1. amorphous La-Sb (24 at.% Sb, balance La): ML-r²SCAN+rVV10 (remark: a learned potential made the glass) density 6.25 g/cm3
2. Al<sub>4</sub>Sb<sub>3</sub>As (P-43m), vanadium dopant on an Al site, defect formation energy minimized over growth conditions: ML-r²SCAN+rVV10 with HSE06 band edges (remark: further charges may be stable) defect formation energy at mid-gap 1.48 eV
3. AgCuPtS2 (Pmm2), (110) surface: ML-RPBE surface energy per unit area 0.24 J/m^2
4. YPd<sub>5</sub>Sn (P4/mmm), (110) slab: ML-r²SCAN+rVV10 electron work function 4.30 eV
5. Sr<sub>2</sub>CaAg<sub>2</sub> (P4/mbm), (301) slab: ML-LDA electron work function 2.91 eV
6. Ho7Co3Si15 (P3m1), (01-16) surface: ML-BEEF-vdW, on RPBE's structures O adsorption energy (BEEF-vdW) -1.88 eV
7. BaNa6Ca2Cu3AgF20 (P-1): ML-r2SCAN hole eff. mass 15.4 m0
8. amorphous SiC<sub>0.183</sub>N<sub>0.225</sub> (mass density 2.590 g cm⁻³): ML-r²SCAN+rVV10 (remark: a learned potential made the glass) formation energy -0.05 eV atom⁻¹
9. Co(0001)/Ti-terminated CaTiO<sub>3</sub>(010): ML-r²SCAN+rVV10 with HSE06 band edges E<sub>c</sub> − E<sub>F</sub> at the interface 0.51 eV
10. CsMgAuSe2 (Cmme): ML-r2SCAN total (electronic + ionic) dielectric constant 8.9
11. ZnP<sub>4</sub>O<sub>11</sub> (P-1), Ni dopant on a Zn site: ML-DD-RSH-CAM (remark: further charges may be stable) (0/1-) level relative to the valence band maximum 7.58 eV
12. W<sub>8</sub>Sb<sub>16</sub>O<sub>47</sub>S (P1): ML-r²SCANh formation energy -1.73 eV atom⁻¹
13. In<sub>0.5</sub>Al<sub>0.1875</sub>Ga<sub>0.3125</sub>P/Hg<sub>0.3125</sub>Zn<sub>0.6875</sub>S<sub>0.6875</sub>Se<sub>0.3125</sub> heterojunction, (110) orientation, at the in-plane lattice constant of GaAs: ML-HSE06 + spin-orbit coupling (remark: this method failed a lab check) valence band offset E<sub>v</sub>(In<sub>0.5</sub>Al<sub>0.1875</sub>Ga<sub>0.3125</sub>P) − E<sub>v</sub>(Hg<sub>0.3125</sub>Zn<sub>0.6875</sub>S<sub>0.6875</sub>Se<sub>0.3125</sub>) 0.39 eV
14. amorphous Mg-Si-Sn-S (17 at.% Si, 16 at.% Sn and 7 at.% S, balance Mg): ML-r²SCAN with HSE06's shift (remark: a learned potential made the glass; this method failed a lab check) predicted Tauc gap 1.59 eV
15. Al2Zn7NiPt12 (Cm): ML-r2SCAN formation energy -0.62 eV atom⁻¹
16. La2O2Te (I4/mmm), Zr on La's site, in the growth that favours it most: ML-r²SCAN with HSE06 band edges (remark: further charges may be stable) defect formation energy at mid-gap 0.32 eV
17. Ni(111)/ZrSi<sub>2</sub>(001): ML-r²SCAN+rVV10 (remark: this method failed a lab check) reversible work per unit area to separate the interface into two free surfaces 4.05 J/m^2
18. amorphous Zn59Ta41 oxide: ML-r²SCAN+rVV10 (remark: a learned potential made the glass) density 6.97 g/cm3
19. Ti<sub>6</sub>TaO (P-1): ML-r2SCAN bulk elastic modulus 140 GPa
20. In(ZrO<sub>3</sub>)F (P2<sub>1</sub>/m), (010) slab: ML-r2SCAN IP 7.24 eV
21. Na<sub>2</sub>Se<sub>2</sub>O<sub>7</sub> (P-1), (100) slab, from the bulk band edges: ML-r2SCAN IP 8.06 eV
22. IrSi on α-Ga2O3(0001): ML-r²SCAN with HSE06 band edges (remark: this method failed a lab check) E<sub>c</sub> − E<sub>F</sub> at the interface 0.73 eV
23. SrNb<sub>2</sub>La<sub>4</sub>O<sub>12</sub> (Ibca): ML-HSE06 predicted E<sub>g</sub> 4.75 eV
24. P41212 Ti5Si4(101) on P-4m2 CdZnTe2(100) [zincblende (110)]: ML-r²SCAN+rVV10 (remark: this method failed a lab check) work per unit area to separate the interface into two free surfaces 1.51 J/m^2